Properties predicted by machine learning for materials that may not exist (not first-principles results):

According to ML-r²SCAN, the MnSb/amorphous ZrO<sub>2</sub> interface, with 2 O/nm² at the interface (remark: a learned potential made the glass; this method failed a lab check) has an EWF of 4.66 eV. At the ML-revTPSS level, Co<sub>4</sub>Mg<sub>14</sub>PtY<sub>3</sub> (I2<sub>1</sub>2<sub>1</sub>2<sub>1</sub>, no. 24) shows a ΔE<sub>f</sub> of -0.10 eV atom⁻¹. At the ML-HSE06+SOC level, a CdS<sub>1−x</sub>Se<sub>x</sub> (x = 0.4375)/AlAs<sub>1−x</sub>Sb<sub>x</sub> (x = 0.875) heterostructure, coherently strained to (001)-oriented InAs (remark: this method failed a lab check) shows a CBO (AlAs<sub>0.125</sub>Sb<sub>0.875</sub> − CdS<sub>0.5625</sub>Se<sub>0.4375</sub>) of 1.19 eV. At the ML-r²SCAN with HSE06's shift level, Hf<sub>0.58</sub>La<sub>0.42</sub>O<sub>1.79</sub> glass (remark: a learned potential made the glass; this method failed a lab check) shows a predicted Tauc band gap of 5.44 eV.